Estimated by a model fitted to DFT

- 3C-SiC, Mg on Si's site next to Sb on C's site: estimated HSE06 complex binding energy for total charge -1 1.31 eV
- zinc-blende GaAs, Ge_Ga-O_As pair: estimated HSE06 binding energy for Ge_Ga(+1) + O_As(-1) → Ge_Ga–O_As(0) 1 eV
- diamond, nearest-neighbour pair of N at a site normally held by C and the Pt_C substitutional defect: ML-predicted HSE06 binding energy (positive if they attract) (N_C(0) + Pt_C(-1) → N_C–Pt_C(-1)) 3.84 eV
- rutile GeO2 (P42/mnm), complex of Y at a site normally held by Ge and a single Mg atom replacing Ge at nearest-neighbour separation: ML-predicted HSE06 binding energy for all-neutral constituents 1.42 eV
- orthorhombic Si2N2O, complex of Nb substituting for Si and W in place of one Si atom: estimated HSE06 complex binding energy for total charge +3 -1 eV
- Hf0.5Zr0.5O2 in hafnia's polar orthorhombic form, with Hf and Zr in alternate (001) planes, S in place of one O atom next to a Na atom at an interstitial site: surrogate HSE06 pair binding energy at total charge +7 -0.69 eV
- β-Ga2O3 (C2/m), single Be atom replacing Ga in the first coordination shell of As on the O sublattice: ML-HSE06 binding energy (positive if they attract) (Fermi level at the conduction band's bottom) -0.31 eV
- InGaZnO4 (P2/m), Be_Zn-Sn_Ga pair, an ordered alloy: ML-predicted HSE06 binding energy (positive if they attract) (Fermi level at the conduction band's bottom) 0.11 eV
- cubic Y2O3, interstitial N atom with substitutional Mn on the Y site as its nearest neighbour: ML-HSE06 binding energy for Mn_Y(-1) + N_i(0) → Mn_Y–N_i(-1) 1.05 eV
- diamond cubic Si (Fd-3m), F_i-Fe_i pair: estimated HSE06 binding energy (positive if they attract) (Fermi level at the valence band's top) -0.18 eV
- monoclinic HfO2, B occupying one Hf site directly beside substitutional Ca on the Hf site: ML-predicted HSE06 binding energy (positive if they attract) (B_Hf(+1) + Ca_Hf(0) → B_Hf–Ca_Hf(+1)) 1.62 eV
- zinc-blende BAs, P on As's site next to interstitial Co: ML-HSE06 binding energy when E_F lies at mid-gap 0.1 eV